Estimates, from a fitted model

Columns: ML-estimated highest optical mode frequency [cm⁻¹]; ML-estimated Debye temperature [K]; ML-estimated thermal conductivity k [W m⁻¹ K⁻¹]
Li0.294Na0.686MnO2 | 664 540 3.5
In3Ge2Se6 | 250 190 0.9
La3Ge2 | 172 220 1.1
Rb2B2Pt | 1222 190 7.0
CuSbTe | 200 200 2.4
Na3PSeO3 | 1045 350 1.5
Ni3Sb2S2 | 359 260 17
Sr2MgSO6 | 983 540 3.4
K2NaFeC6N6 | 2098 270 1.8
EuAl2P2 | 426 370 6.6
Zn2GeS4 | 401 320 3.5
Ho2MnCuS6 | 373 280 1.5
Ca4ZnRe2O12 | 895 400 1.8
Bi4O8W | 803 250 1.0
TiC12 | 1497 1100 75
As0.6P0.4Se | 452 170 1.5
In2GaSb3 | 208 220 6.0
TeV3 | 311 410 16
YGeAu0.75Rh0.25 | 219 290 5.5
NaNdCO3F2 (space group Pnma) | 1511 390 2.0
EuPd2OF5 | 671 260 2.1
SmAsS4 | 441 250 1.7
Mn0.465Fe0.465O | 469 450 5.7
NaCrP2Se6 | 517 180 1.7